Predictions of a model fitted to DFT for real and hypothetical materials

Task: estimate the ML-r2SCAN result for rhombohedral HfSc3C2 (space group R3m, #160).
Answer: heat of formation -0.61 eV per atom

Task: estimate the ML-HSE06 result for AgGaGeSe4 (space group I-4).
Answer: ion-clamped dielectric constant 6.95

Q: What does ML-r2SCAN with HSE06 band edges give for Au on Sr's site in Sr2Ti3O8 (space group C2/m) (in the growth that favours it most) (remark: further charges may be stable)?
A: The midgap formation energy is 1.78 eV.

Task: estimate the ML-r2SCAN result for the interface between SnNb and a-ZrO2 (remark: a learned potential made the glass).
Answer: unrelaxed W_sep 0.60 J/m²